Predictions of a model fitted to DFT for materials that may not exist (not calculations).

compound & space group & case & theory & remark & result \\
\hline
largely disordered Sr$_{3}$Nb on top of a-HfSiO$_{4}$ & - & - & ML-r2SCAN meta-GGA & a learned potential made the glass; this method failed a lab check & effective work function 3.59 eV \\
interface of Al$_{x}$Ga$_{1-x}$As (x = 0.375) with In$_{x}$Al$_{1-x}$P (x = 0.125) on a (110) In$_{0.625}$Al$_{0.375}$As substrate & - & - & ML-HSE06 + SOC & this method failed a lab check & hole barrier from the first layer into the second 0.54 eV \\
O$_{7}$Si$_{2}$Zn$_{3}$ & P2$_{1}$, monoclinic & - & ML-r2SCAN meta-GGA & - & bulk modulus 89 GPa \\
Al$_{4}$Ge$_{5}$Mg$_{2}$O$_{18}$ & Cccm, orthorhombic & - & ML-HSE06 hybrid DFT & - & energy of formation -2.40 eV per atom \\
TaC(001)/CuPd(110) interface & - & - & ML-r2SCAN+rVV10 & this method failed a lab check & work of separation 2.87 J/m² \\
Ba$_{3}$P$_{4}$Sb$_{2}$ & Cc, monoclinic & - & ML-r2SCAN meta-GGA & - & electronic permittivity 9.8 \\
InO$_{6}$Ra$_{2}$Ta & P2$_{1}$/c, monoclinic & - & ML-r2SCAN+U and HSE06 & - & static permittivity 27.3 \\
MoU$_{3}$Zr$_{2}$ & R$\bar{3}$m, rhombohedral & - & ML-r2SCAN meta-GGA & - & energy of formation 0.03 eV per atom \\
Br$_{2}$CEu$_{2}$N$_{2}$ & C2/m, monoclinic & - & ML-r2SCAN and HSE06 & - & electronic permittivity 3.54 \\
BiCa$_{4}$Pt & P4/mmm, tetragonal & - & ML-r2SCAN meta-GGA & - & energy of formation -0.81 eV per atom \\
Cu$_{4}$Mn$_{3}$Rh$_{8}$Sc & R$\bar{3}$m, rhombohedral & (0001) face & ML-r2SCAN meta-GGA & - & work function 4.52 eV \\
(Cs,Ti)O$_{x}$-inserted amorphous SiO$_{2}$/HfO$_{2}$ (inserted cations: 75% Cs, 25% Ti) & - & - & ML-r2SCAN meta-GGA & a learned potential made the glass; this method failed a lab check; the HfO2 is largely crystalline & threshold shift -1.722 V \\